These calculated values have been blurred a little, so none is exact

α-Al2O3 [R-3c], C on Al's site next to Zn on Al's site
functional: approximate DFT-HSE06
remark: C_Al–Zn_Al(-3) has rearranged away from the named sites; the host may rearrange around C_Al–Zn_Al(-3); C_Al–Zn_Al(-6) has rearranged away from the named sites; the host may rearrange around C_Al–Zn_Al(-6); C_Al–Zn_Al(-6) may not be converged
transition level above valence band (-3/-6): 6.84 eV

ferroelectric orthorhombic HfO2, Ta_{Hf}-N_{O}
functional: approximate DFT-HSE06
transition level above valence band (+2/+1): 1.46 eV